Calculated results with some random noise added

Task: estimate the approximate HSE06 result for interstitial W, q = +2 in BN (zinc-blende).
Answer: kinetic barrier to long-range diffusion (in all three dimensions) 2.48 eV

Task: estimate the approximate HSE06 result for the Cr interstitial [+3] in ZrSiO4 (zircon-type, unpaired electrons: 3).
Answer: migration barrier (along [0 0 1]) 1.08 eV

Task: estimate the approximate HSE06 result for diffusing B interstitials carrying total charge +1 in zinc-blende GaP.
Answer: activation energy for migration (in all three dimensions) 1.16 eV